## K2Ag2BrClO (space group R3)
ML-r²SCAN+SOC results
α (VB spin splitting): 0.111 eV Å